Approximate values: calculated results with some random noise added.

Using approximate HSE06 + spin-orbit coupling, we find that the shift of the electron barrier for As for Si in plane 4 (site 4, with 4 Si as neighbours) at a contact of amorphous Ti0.50Si0.50 on Si, sample 15 is -0.8 eV.
Here the activation energy of diffusion for Ti migration by the vacancy mechanism in Ag (Fm-3m, fcc, on Ag's site, paired with a vacancy of Ag) is given by approximate DFT (r2SCAN) as 1.79 eV.
According to approximate hybrid DFT (HSE06), the energy relative to the main interface site (in place of In, in the third atomic layer of InP) for Al in place of Ga or In at the interface of In0.5Ga0.5As on InP(001) (1.43×10¹⁴ per cm²) equals -0.04 eV.
The electron barrier for cubic VN(100)/hexagonal Al₅C₃N(0001) (remark: this method failed a lab check: a barrier's change between two metals on one substrate), according to approximate r2SCAN+rVV10 with HSE06 band edges, is about 0.7 eV.
For a system consisting of Tiᵢ migration in HfO₂ (hafnium oxide) (Pca2₁, polar orthorhombic, 2+ charge state, unpaired electrons: 2) (remark: r2SCAN's barrier changed by +0.40 eV from the smaller supercell to the larger, so it may not be converged in the cell's size; If the spin changes on the way, to 0 unpaired electrons, the barrier in r2SCAN could be as low as 2.57 eV), the approximate DFT (r2SCAN) migration barrier (along [0 0 1]) is about 2.60 eV.
The short answer is that the approximate DFT (r2SCAN) migration barrier (along [0 1 0]) for V_{O}-mediated C_{O} diffusion in TiO₂ (titanium dioxide) (I4₁/amd, anatase, neutral charge state) is about 1.8 eV.
Approximate hybrid DFT (HSE06) energy relative to the main interface site (in place of Ga, in the first atomic layer of In0.5Ga0.5P) for the Mg-on-Ga or Mg-on-In substitutional defect at the interface of In₀.₅Ga₀.₅P on (001) GaAs (1.56×10¹⁴ cm⁻²): about -0.04 eV.
With the approximate r2SCAN with HSE06 band edges functional, the hole barrier for ErGa2 on SiGe(001) (remark: this method failed its lab check; 4f levels left out) works out to 1.14 eV.
Modelling Niᵢ migration in SiC (silicon carbide) (F-43m, 3C, neutral charge state) with approximate DFT (r2SCAN), one finds that the migration barrier (in all three dimensions) is 2.50 eV.
The binding energy (positive if they attract) (between neutral defects) that approximate hybrid DFT (HSE06) assigns to a calcium vacancy next to oxygen on the fluorine site in fluorite calcium fluoride (remark: the host may rearrange around O_F–v_Ca(-1); O_F–v_Ca can rearrange into a lower defect; the host may rearrange around v_Ca(0)) is 0.50 eV.
Within approximate DFT (r2SCAN), the energy relative to the main interface site (in place of Si, in the first atomic layer of Si0.5Ge0.5) for N_Ge or N_Si at the Si₀.₅Ge₀.₅/Si(001) interface (1.69×10¹⁴ cm⁻²) (remark: another sort of site lies lower; the alloy is an ordered stand-in) comes to 0.0 eV.
The conduction offset (film less substrate) that approximate r2SCAN+rVV10 with HSE06 band edges assigns to Cc Ga2Se3(010) on Fm-3m CeO2(110) is 0.68 eV.
Property: segregation energy from the bulk; system: the Sb-doped a-Ti₀.₆₂(Si,Ge)0.38/Si₀.₅Ge₀.₅ contact (sample 3, dopant on Ge site 3 in plane 1, next to 3 Ti, 1 Ge and 2 Si); approximate HSE06 + spin-orbit coupling value: about -1.02 eV.
Approximate r2SCAN with HSE06 band edges | Ta₂AlC deposited on AlN(0001) (remark: this method failed its lab check) | hole barrier | about 3.0 eV
If you need the unrelaxed work of separation for Al₃Mg/amorphous HfO₂ (remark: a learned potential made the glass), approximate DFT (r2SCAN) gives 2.39 J/m².
When lithium at an interstitial site next to antisite gallium on the arsenic sublattice in GaAs (gallium arsenide) is treated with approximate DFT (r2SCAN), the binding energy (positive if they attract) (Ga_As(-1) + Li_i(+1) → Ga_As–Li_i(0)) is about 0.01 eV.
